Machine-learning estimates, not calculations

Compound & Functional & Remark & Work of separation [J/m²] \\
\hline
Fm-3m Al(100) on I41md TaP(101) & ML-predicted r2SCAN+rVV10 & - & 2.59 \\
rhombohedral RbDyO$_2$(0001) deposited on cubic YN(100) & ML-predicted r2SCAN+rVV10 & - & 0.23 \\
chalcopyrite CaGeN$_2$(001) deposited on pyrochlore La$_2$Sn$_2$O$_7$(100) & ML-predicted r2SCAN+rVV10 & - & 2.45 \\
cubic Ir(110) deposited on tetragonal Hf$_5$Te$_4$(100) & ML-predicted r2SCAN+rVV10 & - & 3.91 \\
Fm-3m TaC(100) on P4/mmm FePd(101) & ML-predicted r2SCAN+rVV10 & - & 2.46 \\
P63/mmc Zr(0001) on Pnma YCrO3(001) & ML-predicted r2SCAN+rVV10 & this method failed a lab check: work of separation & 3.59 \\
I4/mmm NbGa3(001) on Fm-3m Co2FeSi(100) & ML-predicted r2SCAN+rVV10 & - & 4.42 \\
orthorhombic V$_2$B$_3$(010) deposited on hexagonal Ho(10$\bar{1}$0) & ML-predicted r2SCAN+rVV10 & - & 3.69 \\
bct In(110) deposited on rhombohedral Y$_2$C(10$\bar{1}$4) & ML-predicted r2SCAN+rVV10 & - & 1.81 \\
Rh(001) on CaTiO3(001) (orthorhombic perovskite structure) & ML-predicted r2SCAN+rVV10 & this method failed a lab check: a work of adhesion's change between two substrates & 1.5 \\
R-3 CaSnF6(11-20) on Fm-3m CaO(100) & ML-predicted r2SCAN+rVV10 & - & 0.61 \\
B2 TbZn(111) deposited on hexagonal Zn(0001) & ML-predicted r2SCAN+rVV10 & - & 2.11 \\